# Approximate values from a learned model for materials that may not exist

1. Se solute in Ru at 750 K: ML-DFT-r2SCAN free energy of grain boundary segregation -1.20 eV
2. junction between silicon and SiGe (Ge fraction 0.25), (001) orientation, at the in-plane lattice constant of InP: ML-HSE06 + SOC (remark: this method failed a lab check) conduction band discontinuity ΔE$_{c}$ (positive if higher in Si$_{0.75}$Ge$_{0.25}$) 0.13 eV
3. Ni4GaGe3 in Cm: ML-DFT-r2SCAN predicted electronic band gap 0.00 eV
4. Ca7CdTi8O24 in I4mm, (112) surface, from the bulk band edges: ML-DFT-r2SCAN VBM depth below vacuum 6.33 eV